Rough figures, taken from calculations and perturbed at random

{"compound": "θ-Al2O3", "space_group": "C2/m, #12", "system": "migration of the La interstitial, charge state +3", "method": "approximate DFT-HSE06", "migration barrier height along [0 1 0] [eV]": 1.69}
{"compound": "monoclinic HfO2", "system": "W-for-Hf substitution neighboring a Sc-for-Hf substitution", "method": "approximate DFT-HSE06", "binding energy E_b ((Sc_Hf–W_Hf)[-2] formed from Sc_Hf[-1] + W_Hf[-1], isolated defects minus complex) [eV]": -0.32}